Machine-learning estimates, not calculations

At the surrogate r2SCAN level, the Mg–vacancy pair moving on the C sublattice in 4H-SiC (P63mc, no. 186) (q=-4) shows a migration barrier of 4.15 eV.
According to surrogate HSE06, As diffusing interstitially in wurtzite AlN (P63mc, no. 186) (q=+3) has a migration barrier of 1.65 eV.